At the ML-DFT-r2SCAN level, hexagonal MgIn2 (P63/mmc) shows a reflectivity at the dip of 77.8 %.